Machine-learning estimates, not calculations

With estimated r²SCAN+rVV10, we obtain for a film of hexagonal NbN(10-10) on orthorhombic Li2PdO2(011) (remark: this method failed a lab check: work of separation) a work of separation of 0.87 J/m².
With estimated r²SCAN+rVV10, we obtain for a film of tetragonal Ca4As2O(001) on tetragonal AgYTe2(001) a work of separation of 0.46 J/m².